Machine-learning estimates for materials that may not exist (not first-principles results)

ML-DFT (r2SCAN) run on MgSnN2 (Fd-3m) finished: predicted E_gap = 2.50 eV
ML-r²SCAN+rVV10 run on Dy3BeCrS7 (P63), neutral Cr vacancy, Cr-rich finished: defect formation energy = 4.99 eV
ML-r²SCAN+rVV10 run on C₂H₅Br₉O (P2₁/c) finished: electron effective mass m* = 3.3 m_0
ML-r²SCAN+rVV10 with HSE06 band edges run on ML h-BN on an IrO₂(110) electrode (remark: this method failed a lab check) finished: Ec − EF at the interface = 3.95 eV
ML-DFT (r2SCAN) run on Ag₂GeSe₂S(100) surface (Cmc2₁) finished: ionization energy = 5.61 eV
ML-DFT (r2SCAN) run on crystalline IrPd deposited on a-HfO₂ (remark: a learned potential made the glass) finished: unrelaxed work of separation = 1.32 J/m2
ML-DFT (r2SCAN) run on amorphous 81.5BaO-8.7Ta₂O₅-9.8CaO (mol%) (remark: a learned potential made the glass) finished: static relative permittivity εr = 16.6
ML-DFT (r2SCAN) run on Ni₂CaGe₂ (I4/mmm), Ge/Ni site exchange, charge: 0 finished: site-exchange energy for two neighboring atoms = 1.76 eV
ML-DFT (r2SCAN) run on GeNdCuS3 (Pnma) finished: electronic part of the relative permittivity at the r²SCAN level = 9.4
ML-DFT (r2SCAN) run on In (Fm-3m), dilute Sn solute finished: E_sol relative to the pure solute element = 0.40 eV
ML-DFT (r2SCAN) run on Rh₂PdZr (Cmmm) finished: Drude plasma frequency = 5.47 eV
ML-DFT (r2SCAN) run on crystalline VW deposited on a-HfO₂, interfacial oxygen 4.5 nm⁻² (remark: a learned potential made the glass) finished: unrelaxed work of separation = 3.28 J/m2